Estimated by a model fitted to DFT

Calculations on calcium at the hafnium position adjacent to lithium at the hafnium position in m-HfO2 with ML-DFT-HSE06 yield a complex binding energy (positive if bound) for Ca_Hf[0] + Li_Hf[0] -> (Ca_Hf-Li_Hf)[0] of 1.25 eV. Calculations on germanium at the silicon position adjacent to a hydrogen interstitial defect in 4H-SiC with surrogate DFT-HSE06 (remark: shallow levels aren't counted) yield a transition level ε(1+/1-) measured from the VBM of 1.85 eV.